Neural-network predictions for known or invented materials (not simulated directly):

amorphous lead-germanium-arsenic-selenium (15 at.% Pb, 4 at.% Ge, 17 at.% As and 64 at.% Se); ML-r²SCAN with HSE06's shift (remark: a learned potential made the glass; this method failed a lab check); estimated E_Tauc 1.30 eV
a-Si-B-Al-O (cation ratio Si:B:Al = 65:18:17); ML-r²SCAN with HSE06's shift (remark: a learned potential made the glass; this method failed a lab check); estimated E_Tauc 7.32 eV
amorphous germanium-tellurium-selenium (24 at.% Ge, 24 at.% Te and 52 at.% Se); ML-r²SCAN with HSE06's shift (remark: a learned potential made the glass; this method failed a lab check); estimated E_Tauc 1.23 eV
a-Si-Ba-Hf-O (cation ratio Si:Ba:Hf = 70:17:13); ML-r²SCAN with HSE06's shift (remark: a learned potential made the glass; this method failed a lab check); estimated E_Tauc 6.36 eV
amorphous Co63Y37 oxide; ML-r²SCAN with HSE06's shift (remark: a learned potential made the glass; this method failed a lab check); estimated E_Tauc 3.86 eV
amorphous Sr51Y49 oxide; ML-r²SCAN with HSE06's shift (remark: a learned potential made the glass; this method failed a lab check); estimated E_Tauc 4.44 eV
amorphous Ge42Sb11Ti22Se25; ML-r²SCAN with HSE06's shift (remark: a learned potential made the glass; this method failed a lab check); estimated E_Tauc 1.12 eV
amorphous germanium-arsenic-antimony-tellurium (52 at.% Ge, 9 at.% As, 7 at.% Sb and 32 at.% Te); ML-r²SCAN with HSE06's shift (remark: a learned potential made the glass; this method failed a lab check); estimated E_Tauc 0.32 eV
a-Zr-Ta-Pb-O (cation ratio Zr:Ta:Pb = 61:36:3); ML-r²SCAN with HSE06's shift (remark: a learned potential made the glass; this method failed a lab check); estimated E_Tauc 4.76 eV
a-Si25.6Y9.3Mg3.9O46N15.3; ML-r²SCAN with HSE06's shift (remark: a learned potential made the glass; this method failed a lab check); estimated E_Tauc 5.16 eV
a-La-Si-Hf-Al-O (cation ratio La:Si:Hf:Al = 51:39:6:4); ML-r²SCAN with HSE06's shift (remark: a learned potential made the glass; this method failed a lab check); estimated E_Tauc 6.04 eV
a-Hf-Ba-O (cation ratio Hf:Ba = 75:25); ML-r²SCAN with HSE06's shift (remark: a learned potential made the glass; this method failed a lab check); estimated E_Tauc 5.49 eV
amorphous germanium-arsenic-tellurium (34 at.% Ge, 34 at.% As and 32 at.% Te); ML-r²SCAN with HSE06's shift (remark: a learned potential made the glass; this method failed a lab check); estimated E_Tauc 0.48 eV
amorphous La72Zr28 oxide; ML-r²SCAN with HSE06's shift (remark: a learned potential made the glass; this method failed a lab check); estimated E_Tauc 5.10 eV
amorphous Cu30Se43S27; ML-r²SCAN with HSE06's shift (remark: a learned potential made the glass; this method failed a lab check); estimated E_Tauc 1.36 eV
amorphous germanium-antimony-sulfur (48 at.% Ge, 5 at.% Sb and 47 at.% S); ML-r²SCAN with HSE06's shift (remark: a learned potential made the glass; this method failed a lab check); estimated E_Tauc 0.79 eV
a-(Al0.67B0.26Ga0.07)2O3; ML-r²SCAN with HSE06's shift (remark: a learned potential made the glass; this method failed a lab check); estimated E_Tauc 5.60 eV
amorphous Al-doped BaO (19 cation % Al); ML-r²SCAN with HSE06's shift (remark: a learned potential made the glass; this method failed a lab check); estimated E_Tauc 3.88 eV
a-Si26.5Ca11.4O57.8N4.4; ML-r²SCAN with HSE06's shift (remark: a learned potential made the glass; this method failed a lab check); estimated E_Tauc 6.16 eV
amorphous Fe65Hf15P11B9 oxide; ML-r²SCAN with HSE06's shift (remark: a learned potential made the glass; this method failed a lab check); estimated E_Tauc 4.18 eV
amorphous Ti-doped B2O3 (11 cation % Ti); ML-r²SCAN with HSE06's shift (remark: a learned potential made the glass; this method failed a lab check); estimated E_Tauc 5.10 eV
amorphous Si74Ge26 oxynitride with 37% N; ML-r²SCAN with HSE06's shift (remark: a learned potential made the glass; this method failed a lab check); estimated E_Tauc 4.49 eV
amorphous germanium-arsenic-selenium (32 at.% Ge, 15 at.% As and 53 at.% Se); ML-r²SCAN with HSE06's shift (remark: a learned potential made the glass; this method failed a lab check); estimated E_Tauc 1.26 eV
amorphous Fe74K26 oxide; ML-r²SCAN with HSE06's shift (remark: a learned potential made the glass; this method failed a lab check); estimated E_Tauc 3.97 eV